{"compound": "NaLiHg2Zn2Al2Te8", "space_group": "P-4", "system": "(103) surface", "method": "ML-DFT-r2SCAN", "surface energy γ [J/m^2]": 0.3}
{"compound": "NaMgZnBeScSe5", "space_group": "Pm", "method": "ML-r2SCANh", "ε_s": 12}
{"compound": "hcp Er(0001) grown on monoclinic SrAl4O7(100)", "method": "ML-r2SCAN+rVV10", "remark": "this method failed a lab check", "work of separation W_sep [J/m^2]": 1.6}
{"compound": "Be2Cr2Pb3Se9", "space_group": "P-1", "method": "ML-r2SCAN+rVV10", "ΔH_f [eV atom⁻¹]": -0.7}
{"compound": "Ag6W10O33", "space_group": "P-1", "system": "O-site vacancy (VO)", "method": "ML-r2SCAN with HSE06 band edges", "remark": "further charges may be stable", "(0/+) thermodynamic transition level above the valence band edge [eV]": 2.2}
{"compound": "PbGe2Te3", "space_group": "P-3m1", "method": "ML-r2SCAN+rVV10", "ΔH_f [eV atom⁻¹]": -0.1}
{"compound": "HfW2 on a GaP(110) substrate", "method": "ML-r2SCAN with HSE06 band edges", "remark": "this method failed a lab check", "electron Schottky barrier [eV]": 1.0}
{"compound": "NiGeS3", "space_group": "C2/m", "method": "ML-r2SCAN+rVV10", "CBM effective mass [mₑ]": 0.7}
{"compound": "La3MnO6", "space_group": "Cmc21", "system": "(131) surface, from the bulk band edges", "method": "ML-r2SCAN+U", "VBM depth below vacuum [eV]": 3.9}
{"compound": "Fe2(PO4)Br", "space_group": "C2/c", "method": "ML-DFT-HSE06", "predicted bandgap energy [eV]": 3.7}
{"compound": "Fm-3m Cu(100) on F-43m BeTe(110)", "method": "ML-r2SCAN+rVV10 with HSE06 band edges", "remark": "this method failed a lab check", "electron Schottky barrier [eV]": 1.3}
{"compound": "Co6Ni3Ir13Pt2", "space_group": "Cm", "method": "ML-DFT-r2SCAN", "ΔH_f [eV atom⁻¹]": 0.0}